Estimates, from a fitted model

Columns: ML-estimated shear modulus [GPa]; ML-estimated Debye temperature [kelvin]
YbB2In3, 40.8, 260
Y0.99Ca0.01CrO3, 107, 600
O3Yb, 47.5, 350
MoHfEr, 35.6, 190
InPt2Zr2Sb, 65, 300
Cr0.25Zr1.75CuN, 86, 400
Ni2MnSb2Te, 40.2, 260
Fe2.6Co0.4C, 82, 450
Xe0.95Pb0.05, 2.12, 69
TiZn2GeO6, 74, 540
CsP, 7.5, 140
Si0.68Sb0.32, 36.6, 320
Ce3H2O7, 51, 390
Ga2Dy2SrO7, 77, 480
Sr3Zn3P8N8O14, 46.1, 470
Ag0.95Cu0.05Cl, 7.6, 150
Al8S13Sr, 32.2, 390
ZrNb2, 24.1, 200
Zr1.4Ni2Sn1.6, 68, 350
zirconium monogermanide, 75, 420
CoH12SeO10, 12.5, 350
RhSbCu2, 42.2, 250
Ag4Lu3K3Cs2I18, 6.3, 100
Mg3Sb1.8As0.2, 16.5, 240